Output of a DFT surrogate (not simulated directly)

Calculations on Fm-3m RbH(100) on Pnma LaLuO3(001) with ML-r2SCAN+rVV10 with HSE06 band edges yield a valence-band offset (RbH minus LaLuO3) of 0.2 eV.
Calculations on Pnnm RuP2(010) deposited on I-42d CuGaSe2(110) with ML-r2SCAN+rVV10 with HSE06 band edges yield a valence-band offset (RuP2 minus CuGaSe2) of -0.5 eV.
With ML-r2SCAN+rVV10 with HSE06 band edges, we obtain for Pnma Sr3GeO(010) deposited on P4/nmm LaCuOS(102), coincidence cell 2 a valence-band offset (Sr3GeO minus LaCuOS) of 1.8 eV.
Calculations on I4/mmm Ba2SnO4(001) deposited on Pa-3 ZnSe2(100) with ML-r2SCAN+rVV10 with HSE06 band edges yield a valence-band offset (Ba2SnO4 minus ZnSe2) of -0.6 eV.
With ML-r2SCAN+rVV10 with HSE06 band edges, we obtain for Pm-3m SrZrO3(110) deposited on R-3m Ca2AsI(10-14) a valence-band offset (SrZrO3 minus Ca2AsI) of -3.1 eV.
With ML-r2SCAN+rVV10 with HSE06 band edges, we obtain for Fm-3m CeO2(110) deposited on Pnma Sb2S3(100) a valence-band offset (CeO2 minus Sb2S3) of -1.8 eV.
With ML-r2SCAN+rVV10 with HSE06 band edges, we obtain for I4/mmm CaO2(001) deposited on I4/mmm Ba2SnO4(001) a valence-band offset (CaO2 minus Ba2SnO4) of -0.9 eV.
With ML-r2SCAN+rVV10 with HSE06 band edges, we obtain for P-3m1 SrMg2As2(10-11) deposited on I-42d CuGaS2(110) a valence-band offset (SrMg2As2 minus CuGaS2) of 0.5 eV.
Calculations on P-4m2 BGaP2(001) [zincblende (100)] deposited on Fd-3m Ca2Ta2O7(100), coincidence cell 2 with ML-r2SCAN+rVV10 with HSE06 band edges yield a valence-band offset (BGaP2 minus Ca2Ta2O7) of 1.7 eV.
Calculations on Fm-3m NaCl(110) deposited on Fm-3m MgO(100) with ML-r2SCAN+rVV10 with HSE06 band edges yield a valence-band offset (NaCl minus MgO) of -1.2 eV.
Calculations on R-3m TlBiS2(01-12) on Fm-3m CaF2(110), fit 2 with ML-r2SCAN+rVV10 with HSE06 band edges yield a valence-band offset (TlBiS2 minus CaF2) of 4.6 eV.
Calculations on Pa-3 RuSe2(100) deposited on Pm-3m BaSnO3(110), coincidence cell 3 with ML-r2SCAN+rVV10 with HSE06 band edges yield a valence-band offset (RuSe2 minus BaSnO3) of 1.7 eV.